Machine-learned estimates follow: all values approximate what the named method would give, and none is a calculation or measurement. Some random noise has been added.

If you need the best-site segregation energy (interface minus semiconductor interior) for an interface between MoNi4 and Si (111) containing a single Bi atom replacing Si (remark: an idealized interface), ML-estimated DFT-r2SCAN gives -1.2 eV.
In ML-estimated DFT-HSE06, the binding energy (positive if they attract) (between neutral defects) associated with a pair made of a Sb dopant on an Al site and a H interstitial in θ-Al$_2$O$_3$ is 1.2 eV.
Entry for TaN-terminated Ta2N (11-21) (ε-Fe2N type) covered first with 9.8e14 F atoms per square centimetre and then with Sc (0001) (remark: not checked against measurements): ML-estimated DFT-r2SCAN relaxed interfacial work of separation = 1.8 J m⁻².
The ML-estimated DFT-HSE06 prediction for the binding energy (positive if they attract) (between neutral defects) of As_C-B_Si in 3C-SiC is 3.54 eV.
The ML-estimated DFT-r2SCAN value of the work of separation (relaxed, with the impurity staying on whichever surface gives the lower energy) for NiAl (110) deposited over 8.1 Cl atoms per square nanometre on MoB (110) (α-MoB type) (remark: not checked against measurements) is 0.3 J m⁻².
For the energy of segregation (dopant at the optimal interface site minus dopant in the semiconductor) for substitutional P at the plane of contact between Nb3Ga and Ge (110) (remark: an idealized interface), the ML-estimated DFT-r2SCAN value is about -2.39 eV.
With ML-estimated DFT-HSE06, the pair binding energy (neutral defects, positive means attraction) for the F_{Sb}–Se_{Sb} center in gallium antimonide (GaSb) is 0.11 eV.
Turning to a single Fe interstitial at the Si (110) face beneath a layer of Sb (arsenic type) (remark: an idealized interface), the ML-estimated DFT-r2SCAN segregation energy (negative when the best interface site is more stable than a site inside the semiconductor) amounts to -0.37 eV.
Next is the vacancy-dopant cluster Be2V in diamond-cubic Ge after capturing a single Nb interstitial, where ML-estimated DFT-HSE06 puts the interstitial detachment energy (cost of moving the added interstitial far from the cluster, all species neutral) at 2.7 eV.
